{"compound": "TaCo4Mn3", "space_group": "I4/mmm", "method": "ML-DFT-r2SCAN", "phonon free energy at 298 K [meV/atom]": 0}
{"compound": "Cd2Tb2KCsTe6", "space_group": "P-1", "method": "ML-r2SCAN+rVV10", "phonon free energy at 298 K [meV/atom]": -72}
{"compound": "CrO5P", "space_group": "P-1", "method": "ML-DFT-r2SCAN", "phonon free energy at 298 K [meV/atom]": 72}
{"compound": "Ni4Sr2GeSi", "space_group": "P-3m1", "method": "ML-DFT-r2SCAN", "phonon free energy at 298 K [meV/atom]": -21}
{"compound": "Au2NiF8", "space_group": "I4/m", "method": "ML-r2SCAN+U", "phonon free energy at 298 K [meV/atom]": 13}
{"compound": "Ge3TeSe2", "space_group": "P-3m1", "method": "ML-DFT-r2SCAN", "phonon free energy at 298 K [meV/atom]": -51}
{"compound": "AlZn2CuTe4", "space_group": "I-42m", "method": "ML-r2SCAN+rVV10", "phonon free energy at 298 K [meV/atom]": -39}
{"compound": "BaNiSe2O8", "space_group": "C2/m", "method": "ML-r2SCAN+U", "phonon free energy at 298 K [meV/atom]": 37}
{"compound": "HgSiF6 (mercury(II) hexafluorosilicate)", "space_group": "R-3", "method": "ML-r2SCAN+U", "phonon free energy at 298 K [meV/atom]": 25}
{"compound": "Mg2KRbAs2", "space_group": "P-3m1", "method": "ML-r2SCAN+rVV10", "phonon free energy at 298 K [meV/atom]": -35}
{"compound": "TcCoF6", "space_group": "R-3", "method": "ML-r2SCAN+U", "phonon free energy at 298 K [meV/atom]": 22}
{"compound": "Cr2GeSe", "space_group": "I-42d", "method": "ML-DFT-r2SCAN", "phonon free energy at 298 K [meV/atom]": -21}
{"compound": "CdLaO4", "space_group": "Cm", "method": "ML-DFT-r2SCAN", "phonon free energy at 298 K [meV/atom]": 8}
{"compound": "C14H12Br2CoO6", "space_group": "C2/c", "method": "ML-r2SCAN+rVV10", "phonon free energy at 298 K [meV/atom]": 172}
{"compound": "AlGaCu2Te4", "space_group": "I-42m", "method": "ML-r2SCAN+rVV10", "phonon free energy at 298 K [meV/atom]": -37}
{"compound": "ZnBa4O5", "space_group": "R3m", "method": "ML-DFT-r2SCAN", "phonon free energy at 298 K [meV/atom]": -16}
{"compound": "Mo2NbY3Ba2N10", "space_group": "Pnma", "method": "ML-DFT-r2SCAN", "phonon free energy at 298 K [meV/atom]": 32}
{"compound": "TaMnBa2O6", "space_group": "I4/mmm", "method": "ML-DFT-r2SCAN", "phonon free energy at 298 K [meV/atom]": 24}
{"compound": "HgBiS2Cl", "space_group": "Pnma", "method": "ML-DFT-r2SCAN", "phonon free energy at 298 K [meV/atom]": -46}
{"compound": "TaBr2", "space_group": "P-3m1", "method": "ML-r2SCAN+U+rVV10", "phonon free energy at 298 K [meV/atom]": -34}
{"compound": "AlIrZnTi", "space_group": "F-43m", "method": "ML-DFT-r2SCAN", "phonon free energy at 298 K [meV/atom]": -9}
{"compound": "Mn2TiGe", "space_group": "Fm-3m", "method": "ML-DFT-r2SCAN", "phonon free energy at 298 K [meV/atom]": -12}
{"compound": "Co2YGe2", "space_group": "I4/mmm", "method": "ML-DFT-r2SCAN", "phonon free energy at 298 K [meV/atom]": -10}
{"compound": "Al5FeTe8", "space_group": "C2/c", "method": "ML-r2SCAN+rVV10", "phonon free energy at 298 K [meV/atom]": -34}
{"compound": "Ga3InSb4", "space_group": "P-43m", "method": "ML-r2SCAN+rVV10", "phonon free energy at 298 K [meV/atom]": -41}
{"compound": "BaNb2Fe2WO12", "space_group": "C2/c", "method": "ML-DFT-r2SCAN", "phonon free energy at 298 K [meV/atom]": 38}
{"compound": "CoV2O6 (cobalt metavanadate)", "space_group": "C2/m", "method": "ML-r2SCAN+U+rVV10", "phonon free energy at 298 K [meV/atom]": 51}
{"compound": "InDyBaO4", "space_group": "P21/c", "method": "ML-DFT-r2SCAN", "phonon free energy at 298 K [meV/atom]": 12}
{"compound": "Bi3MnS8", "space_group": "R-3m", "method": "ML-r2SCAN+rVV10", "phonon free energy at 298 K [meV/atom]": -22}
{"compound": "In2Hf2O7", "space_group": "P21/c", "method": "ML-DFT-r2SCAN", "phonon free energy at 298 K [meV/atom]": 29}
{"compound": "BaFe2P4O14", "space_group": "Pm", "method": "ML-r2SCAN+U", "phonon free energy at 298 K [meV/atom]": 68}
{"compound": "InTi4K3O12F4", "space_group": "Cmm2", "method": "ML-DFT-r2SCAN", "phonon free energy at 298 K [meV/atom]": 30}